Estimates, from a fitted model

# ML-estimated Young's modulus [GPa]; ML-estimated Debye temperature [K]; ML-estimated heat of formation [eV/atom]; ML-estimated thermal conductivity [W/m·K]
EuMgC: 89 301 -0.24 5.6
Co1.67Ni0.33Zn11: 136 352 -0.14 34.6
MnZrHf: 122 271 -0.17 7.0
Nd2FeGe2: 110 275 -0.74 1.83
Ba2YVO6: 161 426 -3.29 3.01
Eu4Si2Se3O7: 120 325 -2.91 3.09
Ba0.42Ni4Sb9.6Sn2.4: 105 253 -0.25 12.8
Ag2Se0.98S0.02: 35.8 155 -0.13 0.316
Ti2AlC0.3N0.7: 290 719 -1.09 25.8
Zr0.85W0.15C: 424 652 -0.91 19.8
Ti0.9W0.1C: 480 845 -0.92 30.4
Lu2O21Si6Tl2Yb2: 164 434 -3.07 3.87
Mg3Zn2: 75 356 -0.11 49.4
Mn2SnC: 141 350 -0.10 12.5
P3.95CSi0.05: 37.9 316 0.16 8.8
FPb2: 35.8 133 -1.04 20.6